Ni12Ge3P [P4/mmm] by ML-r2SCAN meta-GGA → ε″ (interband, 3 eV) 9.8
HfZr<sub>2</sub>Pt<sub>9</sub> [I4/mmm, tetragonal] by ML-r2SCAN meta-GGA → ε″ (interband, 3 eV) 28.1
La<sub>2</sub>Pd<sub>3</sub> [Immm, orthorhombic] by ML-r2SCAN meta-GGA → ε″ (interband, 3 eV) 13.5
MgMn2Ir3Au12 [Cmmm] by ML-r2SCAN meta-GGA → ε″ (interband, 3 eV) 12.4
MgPtBi [I4/mmm, tetragonal] by ML-r2SCAN meta-GGA → ε″ (interband, 3 eV) 12.1
ScCoRuLu<sub>2</sub> [I-4m2, tetragonal] by ML-r2SCAN meta-GGA → ε″ (interband, 3 eV) 14.8
Sr2Au3Ga4Al [P-4m2] by ML-r2SCAN meta-GGA → ε″ (interband, 3 eV) 10.4
Sc<sub>2</sub>AuAg [P4mm, tetragonal] by ML-r2SCAN meta-GGA → ε″ (interband, 3 eV) 9.0
Ru15Al4Si [C2/m] by ML-r2SCAN meta-GGA → ε″ (interband, 3 eV) 21.6
Be<sub>2</sub>Rh<sub>9</sub>Cu [P4/mmm, tetragonal] by ML-r2SCAN meta-GGA → ε″ (interband, 3 eV) 12.7
La2MgAu3Si4 [P63/mmc] by ML-r2SCAN meta-GGA → ε″ (interband, 3 eV) 15.1
Pt<sub>4</sub>AgZn<sub>8</sub> [Pmm2, orthorhombic] by ML-r2SCAN meta-GGA → ε″ (interband, 3 eV) 9.8
Sr<sub>3</sub>Ag<sub>9</sub>In<sub>2</sub> [Immm, orthorhombic] by ML-r2SCAN meta-GGA → ε″ (interband, 3 eV) 3.79
Zr<sub>2</sub>Cd<sub>4</sub>Ga<sub>3</sub>Au [I-4m2, tetragonal] by ML-r2SCAN meta-GGA → ε″ (interband, 3 eV) 19.4
Hf9Sc6Al11Ag4Ge6Ru3 [P-62m] by ML-r2SCAN meta-GGA → ε″ (interband, 3 eV) 16.1
BaAgTi<sub>2</sub> [P4/mmm, tetragonal] by ML-r2SCAN meta-GGA → ε″ (interband, 3 eV) 9.9
Sc<sub>2</sub>AgZn<sub>16</sub> [R3m, rhombohedral] by ML-r2SCAN meta-GGA → ε″ (interband, 3 eV) 23.9
La<sub>2</sub>Ni<sub>3</sub>PdGe<sub>4</sub> [Cmmm, orthorhombic] by ML-r2SCAN meta-GGA → ε″ (interband, 3 eV) 9.7
La<sub>4</sub>Te<sub>2</sub>C<sub>5</sub> [Pmm2, orthorhombic] by ML-r2SCAN meta-GGA → ε″ (interband, 3 eV) 6.84
Nb<sub>3</sub>RhPd<sub>2</sub> [P4/mmm, tetragonal] by ML-r2SCAN meta-GGA → ε″ (interband, 3 eV) 16.3
Sc<sub>3</sub>AuC [Cmcm, orthorhombic] by ML-r2SCAN meta-GGA → ε″ (interband, 3 eV) 8.7
AuRuSc<sub>4</sub> [P2/m, monoclinic] by ML-r2SCAN+rVV10 → ε″ (interband, 3 eV) 12.9
ReOs [P-6m2, hexagonal] by ML-r2SCAN meta-GGA → ε″ (interband, 3 eV) 31.4
BaCa<sub>5</sub>LaBiPd<sub>4</sub> [Pm, monoclinic] by ML-r2SCAN meta-GGA → ε″ (interband, 3 eV) 9.0
BiTi<sub>2</sub>WO<sub>8</sub> [Cmmm, orthorhombic] by ML-r2SCAN meta-GGA → ε″ (interband, 3 eV) 2.62
HfZn<sub>2</sub>Ga<sub>5</sub> [C2/m, monoclinic] by ML-r2SCAN meta-GGA → ε″ (interband, 3 eV) 23.0
SrPt<sub>2</sub>CuAl [I-4m2, tetragonal] by ML-r2SCAN meta-GGA → ε″ (interband, 3 eV) 11.1
HfRh2Al [I4/mmm] by ML-r2SCAN meta-GGA → ε″ (interband, 3 eV) 14.1
NaSc3Se4 [P63/mmc, no. 194] by ML-r2SCAN+rVV10 → ε″ (interband, 3 eV) 1.58
Hf3Ag4Zn4 [Immm] by ML-r2SCAN meta-GGA → ε″ (interband, 3 eV) 9.9
Sr2Rh3BeAs4 [P-4m2] by ML-r2SCAN meta-GGA → ε″ (interband, 3 eV) 6.25
Sc<sub>2</sub>CrCo<sub>6</sub>W<sub>3</sub> [Immm, orthorhombic] by ML-r2SCAN meta-GGA → ε″ (interband, 3 eV) 23.2